To the reader: each result here is what a machine-learned model estimates the named functional would give, not a calculation or measurement. Some random noise has been added.

The estimated HSE06 result for the association energy (energy released on pairing, with all species neutral) of a pair of adjacent defects in ZnO (P63mc) comprising a single O interstitial and a single N interstitial is 3.08 eV.
In this work, the relaxed separation work (lower of the values for leaving the impurity on the film or on the substrate) for Al(001)/β-gallia-type Ga2O3(010) with 8.0e14 atoms/cm² of Cl between film and substrate (remark: this method failed a lab check: a work of adhesion's change between two substrates) at the estimated r2SCAN+rVV10 level is 1.6 J/m2.
Estimated r2SCAN | the Lu3Si5 (AlB2 type with ordered vacancies)/Ge(001) heterointerface hosting an extra N atom between lattice sites (remark: an idealized interface) | interfacial segregation energy (energy at the preferred interface site, taking the semiconductor interior as zero) | about -2.7 eV
As for P on the F sublattice adjacent to Sb on the Ca sublattice in fluorite CaF2, the binding energy (neutral pair relative to its separate neutral parts, positive if bound) with estimated HSE06 comes out at about 4.63 eV.
For the Ag(111)-on-K2NiF4-type Sr2TiO4(001) interface carrying 8.9 atoms of C per square nanometre (remark: this method failed a lab check: a work of adhesion's change between two substrates), estimated r2SCAN+rVV10 gives the relaxed work of separation (impurity left on the energetically preferred surface) as 1.3 J/m2.
